# Predictions of a model fitted to DFT for known or invented materials (not simulated directly)

## SnSeS (space group P3m1), Sb on Sn's site, in the growth that favours it most
ML-r2SCAN+rVV10 with HSE06 band edges results
remark: further charges may be stable
formation energy with the Fermi level at midgap: 0.25 eV

## Cs2Mg3GeP4 (space group P1), temperature: 300
ML-r²SCAN results
κL (avg., isotopically pure, 300 K, r2SCAN-BTE): 1.81 W m-1 K-1

## Cd2SiO3(OH)2 (space group P31m)
ML-HSE06 results
estimated energy band gap: 3.41 eV

## LiMgCoZn3 (space group P3m1), (0001) surface
an ML model of the study of adsorption in HSE06 (starting from r2SCAN's structures) results
C adsorption energy (HSE06): 3.24 eV

## melt-quenched amorphous Se-Sb-Te (43 at.% Sb and 12 at.% Te, balance Se)
ML-r2SCAN+rVV10 results
remark: a learned potential made the glass
tensile modulus: 19.8 GPa

## melt-quenched amorphous Ge-Sb-Zr (28 at.% Sb and 15 at.% Zr, balance Ge)
ML-r²SCAN results
remark: a learned potential made the glass
static k value: 26.7

## RuNi (201) (space group P4/mmm)
ML-r²SCAN results
surface energy σ: 2.58 J m-2

## Pmc21 InGaN2(110) [wurtzite (10-10)] on Fd-3m C(110)
ML-r2SCAN+rVV10 with HSE06 band edges results
valence band step from C to InGaN2: -0.46 eV

## LaInSb2 (space group P4/mmm)
ML-r2SCAN+rVV10 results
Drude plasma frequency: 6.23 eV

## Pb (111)/Si3N4 (10−10) (β-silicon nitride structure)
ML-r2SCAN+rVV10 with HSE06 band edges results
electron Schottky barrier: 3.60 eV

## Fd-3m Si (110) with a Fm-3m SnTe (100) overlayer, coincidence cell 4
ML-r2SCAN+rVV10 results
remark: this method failed a lab check
work of separation W_sep: 1.28 J m-2

## melt-quenched amorphous zinc titanium germanium bismuth oxide (Ti/(Zn+Ti+Ge+Bi) = 0.13, Ge/(Zn+Ti+Ge+Bi) = 0.09, Bi/(Zn+Ti+Ge+Bi) = 0.07)
ML-r2SCAN with HSE06's shift results
remark: a learned potential made the glass; this method failed a lab check
estimated optical gap E_opt from Tauc extrapolation: 3.23 eV

## TaTi2Zn22Cu2W3 (space group P4/nmm)
ML-r²SCAN results
Drude plasma frequency: 3.28 eV

## FeB (111) (space group Cmcm)
ML-r²SCAN results
E_vac − EF: 5.07 eV

## a-Si-Ti-Mg-O (cation ratio Si:Ti:Mg = 85:9:6)
ML-r²SCAN results
remark: a learned potential made the glass
formation energy: -2.93 eV per atom

## Zr (0001)/AlF3 (11−20) (rhombohedral trifluoride structure)
ML-r2SCAN+rVV10 with HSE06 band edges results
electron Schottky barrier: 2.95 eV

## Lu2C (110) (space group P42/mnm)
ML-r²SCAN results
E_vac − EF: 3.05 eV

## TaAu (110) (space group P4/nmm)
ML-r²SCAN results
Ead of O using r²SCAN: -2.25 eV

## Sc12Co6Ge (space group Im-3)
ML-r²SCAN results
Drude plasma frequency: 1.27 eV

## C8H12N2O6 (space group P21/c)
ML-r2SCAN+rVV10 results
valence-band hole effective mass: 9.9 m0

## Ca(001) on Al2O3(0001) (corundum structure)
ML-r2SCAN+rVV10 with HSE06 band edges results
electron Schottky barrier: 2.59 eV

## YPdGa2Ge (space group I4mm)
ML-r²SCAN results
bulk elastic modulus: 99 GPa

## β-Al1.5Ga0.5O3/β-Al0.75In0.25GaO3 on β-Al1.25In0.5Ga0.25O3(001)
an ML model of a dielectric-dependent hybrid + spin-orbit coupling results
remark: this method failed a lab check
conduction band step from β-Al1.5Ga0.5O3 to β-Al0.75In0.25GaO3: -0.81 eV

## Y3O4(OH) (space group C2), (100) surface
ML-r²SCAN results
ionization potential (IP): 5.04 eV

## amorphous Hf36Zr23Si22Al19 oxide
ML-r2SCAN with HSE06's shift results
remark: a learned potential made the glass; this method failed a lab check
estimated optical gap E_opt from Tauc extrapolation: 5.54 eV

## melt-quenched amorphous aluminum silicon strontium oxide (Si/(Al+Si+Sr) = 0.32, Sr/(Al+Si+Sr) = 0.25)
an ML model of a learned potential results
mass density (ρ): 3.11 g/cm3

## PdN2F8 (space group P21/c)
ML-r2SCAN and HSE06 results
ε_inf: 2.28

## PbMnO3 (space group R3m)
ML-r2SCANh results
remark: without LO-TO splitting
highest phonon wavenumber at q = 0 (without LO–TO splitting): 633 1/cm

## Fm-3m BaF2 (110) on Pa-3 PtP2 (100)
ML-r2SCAN+rVV10 with HSE06 band edges results
valence band step from PtP2 to BaF2: -3.59 eV

## Ag (001)/CaWO4 (001) (scheelite structure)
ML-r2SCAN+rVV10 with HSE06 band edges results
electron Schottky barrier: 0.98 eV

## amorphous Al41Si37La22 oxide
ML-r2SCAN+rVV10 results
remark: a learned potential made the glass
mass density (ρ): 3.67 g/cm3

## bilayer ZrTeSe4
ML-r2SCAN+rVV10 results
remark: this method failed a lab check
ideal work of separation: 0.274 J m-2